Properties predicted by machine learning for real and hypothetical materials (not simulated directly)

formula	method	remark	result
cubic K2SnCl6(110) deposited on cubic Rb2O(110), fit 2	ML-r2SCAN+rVV10 with HSE06 band edges	-	band offset VBM(K2SnCl6) − VBM(Rb2O) -3.04 eV
cubic RuSi(110) deposited on trigonal CaMg2As2(0001)	ML-r2SCAN+rVV10 with HSE06 band edges	-	band offset VBM(RuSi) − VBM(CaMg2As2) 0.62 eV
P63mc MgTe(10-10) on P4/nmm Bi2OS2(001)	ML-r2SCAN+rVV10 with HSE06 band edges	-	band offset VBM(MgTe) − VBM(Bi2OS2) 0.14 eV
orthorhombic PrScO3(100) deposited on tetragonal BaTiO3(100)	ML-r2SCAN+rVV10 with HSE06 band edges	4f levels left out	band offset VBM(PrScO3) − VBM(BaTiO3) -0.19 eV
F-43m AlP(100) on Fm-3m CaF2(110)	ML-r2SCAN+rVV10 with HSE06 band edges	-	band offset VBM(AlP) − VBM(CaF2) 5.77 eV
tetragonal SrHCl(001) deposited on SiO2(101) [I-42d]	ML-r2SCAN+rVV10 with HSE06 band edges	-	band offset VBM(SrHCl) − VBM(SiO2) 2.77 eV
Fm-3m RbBr(100) on I-4 Cu2ZnSnS4(100), fit 2	ML-r2SCAN+rVV10 with HSE06 band edges	-	band offset VBM(RbBr) − VBM(Cu2ZnSnS4) -0.07 eV
F-43m AlSb(110) on Pmn21 AgCu2PS4(010)	ML-r2SCAN+rVV10 with HSE06 band edges	-	band offset VBM(AlSb) − VBM(AgCu2PS4) 0.97 eV